Estimated by a model fitted to DFT

Formula  Functional  Remark  Work of separation [J/m^2]
P6₃/mmc Ru(101̄0)/R3̄m TlSbTe₂(0001)  surrogate r2SCAN+rVV10  this method failed a lab check: work of separation  1.33
P6/mmm MgB₂(101̄1)/P6/mmm LaGa₂(101̄2)  surrogate r2SCAN+rVV10  -  1.79
P63/mmc AlTi4N3(0001) on Pm-3m BaNbO3(111)  surrogate r2SCAN+rVV10  -  2.89
Fm-3m Ni(111) on Pm-3m ScPt3(100)  surrogate r2SCAN+rVV10  -  4.04
Cmmm Nb₅B₆(010)/I4₁/amd HfSiO₄(101)  surrogate r2SCAN+rVV10  this method failed a lab check: work of separation  2.27
I4/mcm Ir₃Si(110)/I4/mcm TlSe(100)  surrogate r2SCAN+rVV10  this method failed a lab check: work of separation  2.55
Im3̄m Cr(111)/F4̄3m ZnTe(110)  surrogate r2SCAN+rVV10  this method failed a lab check: work of separation  1.63
Pnma TiSi(001)/P3̄m1 CaMg₂Bi₂(0001)  surrogate r2SCAN+rVV10  this method failed a lab check: work of separation  1.25
P4₂/mnm IrO₂(101)/Pnma Pd₃B(001)  surrogate r2SCAN+rVV10  -  2.21
Pm3̄m ScRh₃(111)/Fm3̄m Ni(100)  surrogate r2SCAN+rVV10  -  4.26
Pm3̄n Nb₃Au(100)/Pm3̄n Nb₃Ge(110)  surrogate r2SCAN+rVV10  -  4.69
Cmcm TaB(010)/P2/c ScNbO₄(010)  surrogate r2SCAN+rVV10  this method failed a lab check: work of separation  2.6
Pm3̄m LaZn(100)/P6₃/mmc Hf(101̄0)  surrogate r2SCAN+rVV10  -  2.9
Fm3̄m Rb₂Se(110)/I4̄2d CdSnP₂(110)  surrogate r2SCAN+rVV10  -  0.71
Fm3̄m Ir₂P(111)/Pnma Ca₂SiO₄(100)  surrogate r2SCAN+rVV10  this method failed a lab check: work of separation  0.83
Pm3̄m Ni₃Si(110)/R32 Ni₃Se₂(101̄1)  surrogate r2SCAN+rVV10  -  2.51
Ibam Ti₆Ge₅(010)/Cmcm YGe₃(010)  surrogate r2SCAN+rVV10  -  2.53
Fm3̄m LaN(100)/Fm3̄m BaF₂(111)  surrogate r2SCAN+rVV10  -  0.65
Fm3̄m Pd(110)/Fm3̄m Fe₃Al(100)  surrogate r2SCAN+rVV10  -  4.54
C2/m CoGe(100)/I4/mmm ZrAl₃(101)  surrogate r2SCAN+rVV10  -  3.11
Cmcm YSi(001) on Pnma NiSi(001)  surrogate r2SCAN+rVV10  -  2.71
Fd-3m C(110) on P-3m1 MgI2(0001)  surrogate r2SCAN+rVV10  -  0.32
Pt₃Sn(111)/SrF₂(111) (fluorite structure) stack  surrogate r2SCAN+rVV10  this method failed a lab check: a work of adhesion's change between two substrates  0.46
P4/mmm TiAl(001) on Immm RbO(013)  surrogate r2SCAN+rVV10  this method failed a lab check: work of separation  0.39
I4₁md TaP(001)/I4₁/a SrWO₄(001)  surrogate r2SCAN+rVV10  this method failed a lab check: work of separation  1.79
R3̄m Bi(0001)/I4₁/amd WB(001)  surrogate r2SCAN+rVV10  -  1.01
I4₁/amd Mo₂N(100)/Pm3̄m MgAg(110)  surrogate r2SCAN+rVV10  -  2.26
Im3̄m Na(110)/Pm3̄m YPd₃(111)  surrogate r2SCAN+rVV10  -  1.41
Im3̄m Cr(110)/Pnnm PtGe₂(110)  surrogate r2SCAN+rVV10  -  2.87
Ru(0001)/B₂O₃(011̄1) (trigonal boria structure) stack  surrogate r2SCAN+rVV10  this method failed a lab check: a work of adhesion's change between two substrates  0.55
Pnma Cr₃C₂(100)/P4̄3m Cu₃VSe₄(100)  surrogate r2SCAN+rVV10  this method failed a lab check: work of separation  1.99
V(110)/NbB(010) (CrB structure) stack  surrogate r2SCAN+rVV10  this method has passed no lab check, and failed one on pairs that react  4.7